These calculated values have been blurred a little, so none is exact.

Next is sample 21 of the contact of amorphous Ti<sub>0.50</sub>Si<sub>0.50</sub> on silicon with Si replaced by S at plane 3, site 2 (4 Si neighbours), where approximate r²SCAN (VASP, relaxed, k points: 4) puts the E<sub>seg</sub> relative to the bulk at -1.49 eV.
Next is Sn for Si in plane 2 (site 3, with 2 Zr and 4 Si as neighbours) at a contact of amorphous Zr0.50Si0.50 on Si, sample 2, where approximate r²SCAN (VASP, relaxed, spin orbit: False) puts the E<sub>seg</sub> relative to the bulk at 0.04 eV.
Our approximate HSE06 estimate of the metastable (+4/+3) thermodynamic transition level below the conduction band edge for the C<sub>O</sub>-Y<sub>Hf</sub> complex in hafnium(IV) oxide (Pca2<sub>1</sub>) (remark: the host may rearrange around C_O–Y_Hf(+3)) is 4.3 eV.
According to approximate r2SCAN, the minimum computed energy of the pair at 4.47 Å relative to the pair at its shortest separation (total charge -3) for the C<sub>O</sub>-La<sub>Hf</sub> complex in o-hafnium(IV) oxide (Pca2<sub>1</sub>) equals -0.7 eV.
If approximate r²SCAN+rVV10 with HSE06 band edges is used for MoSeS/Mo<sub>x</sub>W<sub>1−x</sub>S<sub>2</sub> (x = 0.5) bilayer, the resulting barrier height for electrons going from Mo<sub>0.5</sub>W<sub>0.5</sub>S<sub>2</sub> to MoSeS is about -0.14 eV.
In approximate HSE06, the metastable (0/−1) thermodynamic transition level below the conduction band edge associated with a F<sub>O</sub> center in A-type lanthanum sesquioxide (remark: a level of F_O(0) may be missing) is 0.04 eV.
For the C<sub>O</sub>-Zn<sub>Al</sub> complex in corundum (aluminum(III) oxide), we find the approximate HSE06 metastable (0/−1) thermodynamic transition level below the conduction band edge to be 4.72 eV.
Estimated E<sub>seg</sub>,min for Ni in Al at 500 K (approximate r2SCAN): about -1.0 eV.
What does approximate HSE06 give for the (0/−1) thermodynamic transition level below the conduction band edge of a Si<sub>B</sub> center in h-boron nitride (P6<sub>3</sub>/mmc)? about 0.76 eV.
For reference, the approximate r2SCAN (+1/0) thermodynamic transition level above the valence band edge for interstitial O in cubic Y2O3 (Ia-3) is 0.2 eV.
